Y6ZnSe5 (space group C2/m) by ML-r2SCAN meta-GGA -> figure of merit ρλ along the optimal transport axis 25 ×10⁻¹⁶ Ω m²
U10Ta10Si16C3 (space group P6/mmm) by ML-r2SCAN meta-GGA -> figure of merit ρλ along the optimal transport axis 25 ×10⁻¹⁶ Ω m²
tetragonal Ta5O2Mn (space group I4/mcm, tetragonal) by ML-r2SCAN meta-GGA -> figure of merit ρλ along the optimal transport axis 15 ×10⁻¹⁶ Ω m²
orthorhombic Sr14Mg7Ir14Pt37Au (space group Cmc21, orthorhombic) by ML-r2SCAN meta-GGA -> figure of merit ρλ along the optimal transport axis 17 ×10⁻¹⁶ Ω m²
rhombohedral Sc4Pd2AgIn (space group R-3m, rhombohedral) by ML-r2SCAN meta-GGA -> figure of merit ρλ along the optimal transport axis 12 ×10⁻¹⁶ Ω m²
monoclinic PdAuF4 (space group C2/c, monoclinic) by ML-r2SCAN meta-GGA -> figure of merit ρλ along the optimal transport axis 34 ×10⁻¹⁶ Ω m²
orthorhombic Mg3Pt4Ga4 (space group Immm, orthorhombic) by ML-r2SCAN meta-GGA -> figure of merit ρλ along the optimal transport axis 12 ×10⁻¹⁶ Ω m²
ZrCo6B16Ru2 (space group Cm) by ML-r2SCAN meta-GGA -> figure of merit ρλ along the optimal transport axis 17 ×10⁻¹⁶ Ω m²
rhombohedral SrCuZn17 (space group R3m, rhombohedral) by ML-r2SCAN meta-GGA -> figure of merit ρλ along the optimal transport axis 16 ×10⁻¹⁶ Ω m²
orthorhombic PtRu3 (space group Pmmn, orthorhombic) by ML-r2SCAN meta-GGA -> figure of merit ρλ along the optimal transport axis 5.5 ×10⁻¹⁶ Ω m²
TiNb2Zn6 (space group P6/mmm) by ML-r2SCAN meta-GGA -> figure of merit ρλ along the optimal transport axis 12 ×10⁻¹⁶ Ω m²
orthorhombic PuRuB4 (space group Cmmm, orthorhombic) by ML-r2SCAN meta-GGA -> figure of merit ρλ along the optimal transport axis 30 ×10⁻¹⁶ Ω m²
rhombohedral Mg4Ni3Rh (space group R-3m, rhombohedral) by ML-r2SCAN meta-GGA -> figure of merit ρλ along the optimal transport axis 15 ×10⁻¹⁶ Ω m²
hexagonal CaSc8ZnPt4 (space group P-62m, hexagonal) by ML-r2SCAN meta-GGA -> figure of merit ρλ along the optimal transport axis 20 ×10⁻¹⁶ Ω m²
monoclinic Pu3Hg3Br2 (space group C2/m, monoclinic) by ML-r2SCAN+rVV10 -> figure of merit ρλ along the optimal transport axis 40 ×10⁻¹⁶ Ω m²
triclinic Bi2Sb4Au15 (space group P-1, triclinic) by ML-r2SCAN meta-GGA -> figure of merit ρλ along the optimal transport axis 16 ×10⁻¹⁶ Ω m²
orthorhombic NbRu4Al3 (space group Pmmm, orthorhombic) by ML-r2SCAN meta-GGA -> figure of merit ρλ along the optimal transport axis 9 ×10⁻¹⁶ Ω m²
monoclinic Fe2Pd2Au (space group C2/m, monoclinic) by ML-r2SCAN meta-GGA -> figure of merit ρλ along the optimal transport axis 10 ×10⁻¹⁶ Ω m²
BaNiMg2 (space group R3m) by ML-r2SCAN meta-GGA -> figure of merit ρλ along the optimal transport axis 15 ×10⁻¹⁶ Ω m²
triclinic FeCu3Si12 (space group P1, triclinic) by ML-r2SCAN meta-GGA -> figure of merit ρλ along the optimal transport axis 45 ×10⁻¹⁶ Ω m²
PtGaSi (space group P4/nmm) by ML-r2SCAN meta-GGA -> figure of merit ρλ along the optimal transport axis 10 ×10⁻¹⁶ Ω m²
monoclinic Ba4SrZr2 (space group Cm, monoclinic) by ML-r2SCAN meta-GGA -> figure of merit ρλ along the optimal transport axis 49 ×10⁻¹⁶ Ω m²
orthorhombic SrLaNb10 (space group Pmmm, orthorhombic) by ML-r2SCAN meta-GGA -> figure of merit ρλ along the optimal transport axis 9 ×10⁻¹⁶ Ω m²
Pd4CaSb (space group C2/m) by ML-r2SCAN meta-GGA -> figure of merit ρλ along the optimal transport axis 11 ×10⁻¹⁶ Ω m²